Estimates, from a fitted model

Table. ML-estimated elastic constant C12 [GPa].
B$_2$Fe$_2$TaTi, 130
cubic BeIrSi (Fm$\bar{3}$m), 140
La$_{0.2}$Ti$_{0.8}$C$_{0.91}$, 110
Cl$_6$DyK$_3$, 11
BV$_3$, 120
Ag$_2$As$_2$MnO$_8$Sr, 67
AgKO$_6$SZr, 55
YNi2B2N, 150
Fe$_{2.925}$Ca$_{0.081}$Mg$_{0.069}$Al$_{1.9}$Si$_{2.76}$Se$_{0.24}$O$_{12}$, 110
copper(II) gallate (CuGa$_2$O$_4$), 140
V$_{0.95}$Co$_{0.05}$, 130
ErB2CRh2, 160
tetragonal IrSnW$_2$ (I$\bar{4}$m2), 180
La1.51Ga0.49O3, 72
Ti$_{1.39}$Ni$_{0.61}$, 110
CoF0.6Cl1.4, 36
CS (P63/mmc), 3.5
F$_{14}$Ni$_3$Te$_2$, 20
KNbS3, 22
Sb$_{0.01}$Bi$_{1.99}$Se$_3$, 28
Al$_{1.4}$Pt$_{2.6}$, 170
Sn$_{0.05}$Pb$_{0.95}$, 39
Al$_4$CoSi$_5$, 72
CoCrZr, 110